{"formula": "AlK3Cs6Sb4", "sg": "P63/mmc", "case": "(10-11)-oriented surface", "xc": "ML-r2SCAN+rVV10", "surface energy per unit area [J m⁻²]": 0.32}
{"formula": "Sc2Zn2O5", "sg": "Pbam", "case": "(010)-oriented surface", "xc": "ML-r2SCAN+rVV10", "surface energy per unit area [J m⁻²]": 1.23}
{"formula": "AlMgKF6", "sg": "Imma", "case": "(110)-oriented surface", "xc": "ML-DFT (r2SCAN)", "surface energy per unit area [J m⁻²]": 0.67}
{"formula": "Al6Zn", "sg": "P63/mmc", "case": "(20-21) surface", "xc": "ML-DFT (r2SCAN)", "surface energy per unit area [J m⁻²]": 0.90}
{"formula": "GaIn2AlP4S16", "sg": "P42/mnm", "case": "(110)-oriented surface", "xc": "ML-r2SCAN+rVV10", "surface energy per unit area [J m⁻²]": 0.27}
{"formula": "W2OF5", "sg": "I4/mmm", "case": "(110)-oriented surface", "xc": "ML-DFT (r2SCAN)", "surface energy per unit area [J m⁻²]": 0.64}
{"formula": "FeLiP", "sg": "F-43m", "case": "(110)-oriented surface", "xc": "ML-r2SCAN+rVV10", "surface energy per unit area [J m⁻²]": 1.08}
{"formula": "CdCaO2", "sg": "R-3m", "case": "(10-14)-oriented surface", "xc": "ML-DFT (r2SCAN)", "surface energy per unit area [J m⁻²]": 0.75}